crystal, theory, remark, result
glassy 59.1HfO₂-25.8Al₂O₃-15.1TiO₂ (mol%), ML-DFT (r2SCAN), a learned potential made the glass, zero-frequency dielectric constant 15.7
glassy Si₉Ga₁₆Te₇₅, ML-hybrid DFT (HSE06), a learned potential made the glass, predicted band gap excluding tail states 1.38 eV